Estimates, from a fitted model

Columns: ML-estimated volume per atom [Å³/atom]; ML-estimated bulk modulus [GPa]
TeC2SeNF 22 9.9
Ba2Ca2Lu2O 35 27.5
Li₂LaPb [Fm3̄m] 23 42.5
K₃Si₃BO₉ 14.0 59
Li9Ca2O7 9.7 85
Na₂Y₂B₂SeO₁₀ 12.0 96
HfSnN 17.0 120
Ho₂Au₅Cl₂₁ 28 13.3